Estimated by a model fitted to DFT

ML-estimated HSE06 gives N on F's site next to O on F's site in fluorite CaF2 (remark: shallow levels aren't counted) a -2/-3 level relative to the VBM of 6.06 eV. estimated HSE06 gives the Te_O-Zr_Si complex in α-quartz SiO2 (remark: shallow levels aren't counted) a ε(+2/+1) referenced to the valence band edge of 1.59 eV. surrogate HSE06 gives an interstitial Cl atom with the Zn_Ga substitutional defect as its nearest neighbour in wurtzite GaN (remark: shallow levels aren't counted) a (0/-1) level measured from the valence band maximum of 2.94 eV. estimated HSE06 predicts that the W_Hf-H_i complex in hafnon, HfSiO4 (remark: shallow levels aren't counted) has a -3/-4 level, VBM-referenced of 6.91 eV. ML-HSE06 predicts that arsenic at a gallium site next to an arsenic vacancy in zinc-blende GaAs (remark: shallow levels aren't counted) has a transition level above valence band (0/-1) of 0.93 eV. estimated HSE06 predicts that a complex of N substituting for As and Re occupying one B site at nearest-neighbour separation in cubic BAs (remark: shallow levels aren't counted) has a transition level above valence band (0/-1) of 1.51 eV. surrogate HSE06 gives a nearest-neighbor pair of a lithium interstitial and barium substituting for germanium in rutile GeO2 (space group P42/mnm) (remark: shallow levels aren't counted) a ε(0/-1) − E_V of 1.3 eV. ML-predicted HSE06 predicts that the Cl_O-Se_O pair in rutile SnO2 (remark: shallow levels aren't counted) has a transition level above valence band (+3/+1) of 0.77 eV. ML-predicted HSE06 gives the Be_Al-In_Al complex in wurtzite AlN (remark: shallow levels aren't counted) an energy of the 0/-1 transition above the valence band top of 1.03 eV. ML-HSE06 predicts that the Ta_La-F_i pair in rhombohedral LaAlO3 (space group R-3c) (remark: shallow levels aren't counted) has a ε(+1/0) − E_V of 4.08 eV. ML-estimated HSE06 predicts that Mg on the Si sublattice immediately neighbouring the C_N substitutional defect in β-Si3N4 (remark: shallow levels aren't counted) has a ε(+2/+1) above the valence band maximum of 0.76 eV. ML-HSE06 gives the N_O-N_i pair in monoclinic HfO2 (space group P21/c) (remark: shallow levels aren't counted) a -2/-4 ionization level above the VBM of 4 eV.